Calculated results with some random noise added

Task: estimate the approximate DFT-HSE06 result for a defect pair of a Si-for-Hf substitution and a native O interstitial in o-HfO2 (space group Pca21) (remark: some electrons of Si_Hf–O_i(-4) may be the host's own).
Answer: binding energy (positive if they attract) (Si_Hf(-2) + O_i(-2) → Si_Hf–O_i(-4)) 0.05 eV